NaY2PS2 (P-3m1), P vacancy, in the growth that favours it most by ML-r²SCAN+rVV10 with HSE06 band edges (remark: further charges may be stable) → formation energy with Fermi level in mid gap -0.24 eV
alphaII-VO(PO<sub>4</sub>), H<sub>i</sub>, at the allowed chemical potentials that minimize its formation energy by ML-r²SCAN+rVV10 with HSE06 band edges (remark: further charges may be stable) → formation energy with Fermi level in mid gap -0.24 eV
C<sub>3</sub>H<sub>6</sub>N<sub>8</sub>Na<sub>2</sub>O<sub>4</sub> (P-1), Ru<sub>i</sub> by an ML model of the study of a defect (r²SCAN, against HSE06's band edges) (remark: further charges may be stable) → defect's formation energy in mid-gap, under the growth that favours it 4.68 eV
AgMg2GaS4 (I-42m), interstitial H, in the growth that favours it most by ML-r²SCAN with HSE06 band edges (remark: further charges may be stable) → formation energy with Fermi level in mid gap 1.63 eV
LuNbO<sub>4</sub> (C2/c), Ti<sub>Nb</sub> by an ML model of the study of a defect (r²SCAN, against HSE06's band edges, with one trapped carrier's self-interaction removed) (remark: further charges may be stable) → defect's formation energy in mid-gap, under the growth that favours it -0.51 eV
ordered In<sub>0.25</sub>Al<sub>0.75</sub>N (P-43m), N<sub>Al</sub>, at the allowed chemical potentials that minimize its formation energy by ML-r²SCAN+rVV10 with HSE06 band edges (remark: further charges may be stable) → formation energy with Fermi level in mid gap 8.20 eV
LaCuOS (P4/nmm), H<sub>i</sub>, at the allowed chemical potentials that minimize its formation energy by ML-r²SCAN with HSE06 band edges (remark: further charges may be stable) → formation energy with Fermi level in mid gap 2.08 eV
Y<sub>3</sub>CuGeSe<sub>7</sub> (P6<sub>3</sub>), Pd<sub>Cu</sub>, at the allowed chemical potentials that minimize its formation energy by ML-r²SCAN with HSE06 band edges (remark: further charges may be stable) → formation energy with Fermi level in mid gap 0.99 eV
ZnSnO3 (R3c), Ga on Sn's site, in the growth that favours it most by ML-r²SCAN with HSE06 band edges (remark: further charges may be stable) → formation energy with Fermi level in mid gap 1.51 eV
SnNb2O6 (C2/c), Zr on Nb's site by an ML model of the study of a defect (r²SCAN, against HSE06's band edges) (remark: further charges may be stable) → defect's formation energy in mid-gap, under the growth that favours it 0.11 eV
Ti(SeO<sub>3</sub>)<sub>2</sub> (P2<sub>1</sub>/c), N<sub>O</sub>, at the allowed chemical potentials that minimize its formation energy by ML-r²SCAN with HSE06 band edges (remark: further charges may be stable) → formation energy with Fermi level in mid gap 3.86 eV
RhSnS (P21/c), Sn vacancy, in the growth that favours it most by ML-r²SCAN with HSE06 band edges (remark: further charges may be stable) → formation energy with Fermi level in mid gap 2.58 eV
Pt2SnS6 (C2/m), Sn on Pt's site, in the growth that favours it most by ML-r²SCAN+rVV10 with HSE06 band edges (remark: further charges may be stable) → formation energy with Fermi level in mid gap -0.03 eV
brownmillerite Ca<sub>2</sub>Al<sub>2</sub>O<sub>5</sub>, Pr<sub>Ca</sub>, at the allowed chemical potentials that minimize its formation energy by ML-r²SCAN with HSE06 band edges (remark: further charges may be stable) → formation energy with Fermi level in mid gap -0.57 eV
PdB<sub>64</sub> (R-3m), Si<sub>B</sub> by an ML model of the study of a defect (r²SCAN, against HSE06's band edges) (remark: further charges may be stable) → defect's formation energy in mid-gap, under the growth that favours it 1.85 eV
La<sub>2</sub>Se<sub>3</sub> (I-42d), V<sub>La</sub>, at the allowed chemical potentials that minimize its formation energy by ML-r²SCAN+rVV10 with HSE06 band edges (remark: further charges may be stable) → formation energy with Fermi level in mid gap 1.27 eV
Sn3O4 (P21/c), La on Sn's site by an ML model of the study of a defect (r²SCAN+rVV10, against HSE06's band edges) (remark: further charges may be stable) → defect's formation energy in mid-gap, under the growth that favours it 1.52 eV
ZnBeS<sub>2</sub> (R3m), N<sub>S</sub> by an ML model of the study of a defect (r²SCAN, against HSE06's band edges) (remark: further charges may be stable) → defect's formation energy in mid-gap, under the growth that favours it 1.14 eV
HgS (F-43m), H<sub>i</sub> by an ML model of the study of a defect (r²SCAN+rVV10, against HSE06's band edges) (remark: further charges may be stable) → defect's formation energy in mid-gap, under the growth that favours it 0.43 eV
Bi<sub>2</sub>La<sub>4</sub>O<sub>9</sub> (Pbam), Zr<sub>La</sub>, at the allowed chemical potentials that minimize its formation energy by ML-r²SCAN with HSE06 band edges (remark: further charges may be stable) → formation energy with Fermi level in mid gap 0.77 eV
LuBi2O4Br (P4/mmm), Zr on Lu's site, in the growth that favours it most by ML-r²SCAN with HSE06 band edges (remark: further charges may be stable) → formation energy with Fermi level in mid gap -0.80 eV
HfP<sub>2</sub>Se<sub>6</sub> (C2), Br<sub>Se</sub>, at the allowed chemical potentials that minimize its formation energy by ML-r²SCAN+rVV10 with HSE06 band edges (remark: further charges may be stable) → formation energy with Fermi level in mid gap 1.23 eV
SrZrO3 (Pm-3m), interstitial Sr, in the growth that favours it most by ML-r²SCAN with HSE06 band edges (remark: further charges may be stable) → formation energy with Fermi level in mid gap 1.73 eV
NaNbSe<sub>2</sub> (P6<sub>3</sub>/mmc), Nb<sub>i</sub>, at the allowed chemical potentials that minimize its formation energy by ML-r²SCAN+rVV10 with HSE06 band edges (remark: further charges may be stable) → formation energy with Fermi level in mid gap 3.90 eV